Estimates for ideal, clean interfaces

| Formula | Functional | Remark | Interface separation energy [J m⁻²] |
|---|---|---|---|
| P6₃/mmc Dy(0001)/Fm3̄m NiSi₂(111) | ML-r2SCAN+rVV10 | - | 3.6 |
| Pnma ZrPtGe(001)/P6₃/mmc InSe(0001) | ML-r2SCAN+rVV10 | this method failed a lab check: work of separation | 0.9 |
| Pm-3m CsBr(110) on Fm-3m RbH(100) | ML-r2SCAN+rVV10 | - | 0.3 |
| I4/mmm VNi₃(001)/P3₁21 GaPO₄(0001) | ML-r2SCAN+rVV10 | this method failed a lab check: work of separation | 2.6 |
| R-3m Bi2Te3(0001) on P2/c GdTaO4(001) | ML-r2SCAN+rVV10 | - | 0.3 |
| Fm3̄m ScSb(100)/R3̄m PdCoO₂(011̄2) | ML-r2SCAN+rVV10 | - | 2 |
| P3̄c1 Mg₄Ta₂O₉(0001)/Fm3̄m ThO₂(111) | ML-r2SCAN+rVV10 | - | 0.9 |
| Im-3 IrAs3(100) on P4mm PbTiO3(210) | ML-r2SCAN+rVV10 | - | 0.9 |
| Fm3̄m Pt(110)/Pnnm CrB₄(001) | ML-r2SCAN+rVV10 | - | 4.4 |
| Fd3̄m LuIr₂(100)/Pnma LaAsTe(001) | ML-r2SCAN+rVV10 | this method failed a lab check: work of separation | 2 |
| Pnma TiB(001)/Pm3̄m MgAg(111) | ML-r2SCAN+rVV10 | - | 2.5 |
| I4/mmm Ca₄Bi₂O(001)/P3̄m1 SnSe₂(0001) | ML-r2SCAN+rVV10 | - | 0.8 |
| R-3c Ti2O3(0001) on I4/mmm In(101) | ML-r2SCAN+rVV10 | - | 1.5 |
| Im3̄m V(110)/C2/c LaNbO₄(221̄) | ML-r2SCAN+rVV10 | this method failed a lab check: work of separation | 2.3 |
| P4₁2₁2 Ti₅Si₄(101)/P2₁3 RhSi(100) | ML-r2SCAN+rVV10 | - | 3.2 |
| P4/nmm Ta₂Se(001)/Fm3̄m ScAs(100) | ML-r2SCAN+rVV10 | - | 0.4 |